Crystal & Space group & Theory & Remark & Predicted hydrostatic deformation potential of the lowest direct gap (dE/d ln V) [eV] \\
\hline
monoclinic K$_2$CdBr$_4$ (potassium cadmium bromide) & P2$_1$/c, No. 14 & ML-r2SCAN+rVV10 & - & 0.47 \\
orthorhombic Sr$_3$Nd$_2$PdO$_8$ (strontium neodymium palladium oxide) & Pbam, No. 55 & ML-DFT (r2SCAN) & 4f levels left out & -1.00 \\